## Ag₂GaAlO₄ [No. 82]
ML-r²SCAN results
electron effective mass: 0.32 m0

## Cs₃RbPb₂Sn₂ [No. 73]
ML-r2SCAN, without spin-orbit coupling, over all directions results
electron effective mass: 0.62 m0

## BaLaBrOF₆ [No. 139]
ML-r²SCAN results
electron effective mass: 3.6 m0

## C₈H₁₄O₂Cl₂ [No. 2]
ML-r2SCAN+rVV10 results
electron effective mass: 4.0 m0

## K₅CoO₂S [No. 123]
ML-r2SCAN+rVV10 results
electron effective mass: 1.04 m0

## BiMnF₆ [No. 186]
ML-r2SCAN+rVV10 results
electron effective mass: 5.3 m0

## BaMnH₉ [No. 194]
ML-r²SCAN results
electron effective mass: 1.33 m0

## CsSb₂O₄(VO₄) [No. 15]
ML-r²SCAN results
electron effective mass: 1.84 m0

## Li₂₁Tl₃Br₈N₄Cl₄ [No. 12]
ML-r²SCAN results
electron effective mass: 0.63 m0

## La₃Sc₂AlO₉ [No. 15]
ML-r²SCAN results
electron effective mass: 1.52 m0

## Cs₄Ga₃Ag₂P₃Se₃S₈ [No. 2]
ML-r2SCAN+rVV10 results
electron effective mass: 1.73 m0

## GeB6Ru2O15 [Pmn21]
ML-r²SCAN results
electron effective mass: 11.8 m0

## CaBe₃Al₁₂Ni₂O₂₄ [No. 26]
ML-r2SCAN+U results
electron effective mass: 18.9 m0

## Mn(AsF₆)₂ (manganese(II) hexafluoroarsenate) [No. 148]
ML-r2SCAN+U results
electron effective mass: 0.79 m0

## Na₃SbS₃ (sodium thioantimonite) [No. 2]
ML-r²SCAN results
electron effective mass: 1.09 m0

## Mn₃Sn₂Sb(PO₄)₆ [No. 8]
ML-r2SCAN+U results
electron effective mass: 1.15 m0